Output of a DFT surrogate for real and hypothetical materials

Formula  Space group  Functional  Electron effective mass m* [m_e]
CsB2VO6  C2/c  ML-r2SCAN+rVV10  4.2
KLiN2H4S2O6  No. 4  ML-r2SCAN  0.58